Properties predicted by machine learning for real and hypothetical materials.

Calculations on Ti3Mg on top of a-Al2O3, with 4.5 O/nm² at the interface with ML-DFT-r2SCAN (remark: a learned potential made the glass) yield a work of adhesion W_ad for rigid separation of 2.69 J/m^2.

With ML-DFT-r2SCAN, we obtain for orthorhombic Nd2Rh2Al (Cmce) (remark: 4f levels left out) an estimated VBM–CBM gap of 0.00 eV.

With ML-DFT-r2SCAN, we obtain for trigonal HfTcRe2C3(11-20) surface (P3m1) a surface energy of 3.07 J/m^2.

With ML-r²SCAN+rVV10, we obtain for cubic Cs2AgSbBr6 (Fm-3m) a modulus of elasticity in shear of 11.1 GPa.

Calculations on amorphous Ge7Se57Te36 with ML-r²SCAN+rVV10 (remark: a learned potential made the glass) yield a formation energy per atom (E_form) of 0.05 eV/atom.

Calculations on tetragonal BaSr6Au2O12(001) surface (P4/mnc) with ML-r²SCAN+rVV10 yield an ionization potential (IP) of 3.29 eV.

Calculations on Al_Ti in monoclinic Ag2Ti4O9 (C2/m) with ML-r²SCAN with HSE06 band edges (remark: further charges may be stable) yield an ε(0/−) − E_v of 0.77 eV.

With ML-HSE06 + SOC, we obtain for the interface of In0.125Al0.6875Ga0.1875As0.5625P0.4375 with MgS on GaAs(001) (remark: this method failed a lab check) an E_v(In0.125Al0.6875Ga0.1875As0.5625P0.4375) - E_v(MgS) of 2.20 eV.